{"formula": "ML zirconium trisulfide supported on zirconium silicon telluride", "xc": "ML-r2SCAN+rVV10 with HSE06 band edges", "remark": "this method failed a lab check", "electron barrier [eV]": 0.3}
{"formula": "ML tin monoxide supported on palladium(100)", "xc": "ML-r2SCAN+rVV10 with HSE06 band edges", "remark": "this method failed a lab check", "electron barrier [eV]": 2.1}
{"formula": "ML α-In2Se3 (octahedral indium down) supported on zirconium nitride (100)", "xc": "ML-r2SCAN+rVV10 with HSE06 band edges", "remark": "this method failed a lab check", "electron barrier [eV]": -0.5}
{"formula": "monolayer ZrNCl on Sb(0001)", "xc": "ML-r2SCAN+rVV10 with HSE06 band edges", "remark": "this method failed a lab check", "electron barrier [eV]": 0.2}
{"formula": "ML zirconium trisulfide supported on purple plague (111)", "xc": "ML-r2SCAN+rVV10 with HSE06 band edges", "remark": "this method failed a lab check", "electron barrier [eV]": 0.2}
{"formula": "ML bismuth telluride supported on tin(101)", "xc": "ML-r2SCAN+rVV10 with HSE06 band edges", "remark": "this method failed a lab check", "electron barrier [eV]": -0.7}
{"formula": "monolayer Bi2Te3 on Bi(01-12)", "xc": "ML-r2SCAN+rVV10 with HSE06 band edges", "remark": "this method failed a lab check", "electron barrier [eV]": -0.7}
{"formula": "ML tin disulfide supported on ruthenium(0001)", "xc": "ML-r2SCAN+rVV10 with HSE06 band edges", "remark": "this method failed a lab check", "electron barrier [eV]": 0.8}
{"formula": "monolayer WSe2 on IrO2(110)", "xc": "ML-r2SCAN+rVV10 with HSE06 band edges", "remark": "this method failed a lab check", "electron barrier [eV]": 1.7}
{"formula": "ML tin selenide supported on aluminum(111)", "xc": "ML-r2SCAN+rVV10 with HSE06 band edges", "remark": "this method failed a lab check", "electron barrier [eV]": 0.6}
{"formula": "ML tin selenide supported on palladium(111)", "xc": "ML-r2SCAN+rVV10 with HSE06 band edges", "remark": "this method failed a lab check", "electron barrier [eV]": 0.7}
{"formula": "ML WSSe (Se side down) supported on hafnium ditelluride", "xc": "ML-r2SCAN+rVV10 with HSE06 band edges", "remark": "this method failed a lab check", "electron barrier [eV]": 1.5}